# Approximate values from a learned model for possibly hypothetical materials (not calculations)

| compound | functional | remark | energy of formation [eV/atom] |
|---|---|---|---|
| Co17Si73Ta7Zr3 glass | ML-DFT (r2SCAN) | a learned potential made the glass | 0.00 |
| Ca47Si5Zr48 glass | ML-DFT (r2SCAN) | a learned potential made the glass | 0.14 |
| Fe70W17Zr13 glass | ML-DFT (r2SCAN) | a learned potential made the glass | 0.20 |
| amorphous Si42Al41Ba17 oxide | ML-r2SCAN+rVV10 | a learned potential made the glass | -3.16 |
| Co0.8Nb0.1B0.1 glass | ML-DFT (r2SCAN) | a learned potential made the glass | 0.07 |
| In0.6Zn0.24Ga0.16O1.38 glass | ML-r2SCAN+rVV10 | a learned potential made the glass | -1.76 |
| amorphous Ge35Sb35Te30 | ML-r2SCAN+rVV10 | a learned potential made the glass | 0.11 |
| amorphous Sb28Ge18Zr54 | ML-r2SCAN+rVV10 | a learned potential made the glass | -0.61 |
| Ge6Sb18Se71W5 glass | ML-r2SCAN+rVV10 | a learned potential made the glass | -0.15 |
| melt-quenched amorphous La₂O₃-ZnO-TiO₂ (molar ratio 58.7:27:14.3) | ML-r2SCAN+rVV10 | a learned potential made the glass | -3.39 |
| Si0.76P0.13Ti0.11O2.065 glass | ML-r2SCAN+rVV10 | a learned potential made the glass | -2.90 |
| In0.66Zn0.27Hf0.07O1.4 glass | ML-r2SCAN+rVV10 | a learned potential made the glass | -1.89 |